amorphous Si60Na28Pb12 oxide by ML-r2SCAN+rVV10 (remark: a learned potential made the glass) -> formation energy E_f -2.7 eV per atom
amorphous Ge19As14Si20Se47 by ML-r2SCAN+D3 (remark: a learned potential made the glass) -> energy of formation -0.2 eV per atom
NaCrF4 [P-62m] by ML-r2SCAN+U and HSE06 -> high-frequency relative permittivity 2.1
Cs4RaCa3Sb3AsO12 [P3] by ML-r²SCAN -> shear modulus of elasticity 18 GPa
MnHC2O3 [P21/c] by ML-r²SCAN -> effective mass of holes 6 mₑ
Fe(110)/MoSi2N4 monolayer junction by ML-r2SCAN+rVV10 -> unrelaxed interfacial cleavage energy 0.4 J/m2
bilayer TcO3F by ML-r2SCAN+rVV10 (remark: this method failed a lab check) -> work of adhesion (W_ad) 0.28 J/m2
ZnCd2Te2S [Cmc21], vacancy on the tellurium sublattice, in the growth that favours it most by ML-r2SCAN+rVV10 with HSE06 band edges (remark: further charges may be stable) -> energy of defect formation with the Fermi level at the gap centre 1.6 eV
Y3BiO7 [P-1], iron-on-bismuth substitution by ML-HSE (remark: further charges may be stable) -> (+1/0) CTL above the VBM 0.4 eV
Li6Sm10Ag4Ge15 [P-62m] by ML-r²SCAN -> average linear thermal expansion coefficient at room temperature 14 ppm/K
HgInVF6 [P312] by ML-r2SCAN+U and HSE06 -> total (electronic + ionic) dielectric constant 12
Sb(01-12)/GaSe monolayer junction by ML-r2SCAN+rVV10 with HSE06 band edges (remark: this method failed a lab check) -> φ_Bn 0.9 eV